Estimated by a model fitted to DFT

Formula  Space group  Case  Functional  Result
m-HfO2  -  H at an interstitial site directly beside the Ti_Hf substitutional defect  estimated HSE06  binding energy with pair and constituents neutral 2.28 eV
zinc-blende InP  -  nearest-neighbour pair of Re substituting for In and Sc occupying one In site  estimated HSE06  binding energy for Re_In(+1) + Sc_In(0) → Re_In–Sc_In(+1) 0.05 eV
cubic BN  -  single F atom replacing N next to Na at a site normally held by B  ML-HSE06  binding energy when E_F lies at the conduction band's bottom 2.32 eV
zinc-blende GaSb  F-43m  Ga substituting for Sb next to an In_Ga substitution  estimated HSE06  association energy for Ga_Sb(-1) + In_Ga(0) → Ga_Sb–In_Ga(-1) 0.23 eV
zinc-blende AlAs  -  Hf substituting for Al directly beside the Mn_i defect  surrogate HSE06  binding energy (positive if they attract) (Fermi level at the valence band's top) -0.57 eV
baddeleyite (ZrO2)  -  complex of beryllium on the zirconium site and an oxygen interstitial  surrogate HSE06  fixed-charge binding energy (q = -2) 0.76 eV
zinc-blende CdTe  F-43m  In on Cd's site next to interstitial Ni  ML-estimated HSE06  equilibrium binding energy at mid-gap 0.1 eV
zinc-blende GaP  F-43m  Cr atom at an interstitial site next to interstitial O  ML-predicted HSE06  neutral binding energy 0.47 eV
hexagonal La2O3  P-3m1  Be interstitial directly beside one S atom in place of a host O atom  ML-estimated HSE06  binding energy (positive if they attract) (between neutral defects) 0.35 eV
sapphire (Al2O3)  -  P on Al's site next to interstitial Cu  estimated HSE06  pair binding energy (P_Al(-2) + Cu_i(+1) → P_Al–Cu_i(-1)) 2.54 eV
alpha-quartz GeO2  -  C_O-C_i complex  estimated HSE06  binding energy when E_F lies at the conduction band's bottom 1.49 eV
4H-SiC  -  magnesium on the silicon site next to a Li_i interstitial  surrogate HSE06  binding energy (positive if they attract) (between neutral defects) 3.62 eV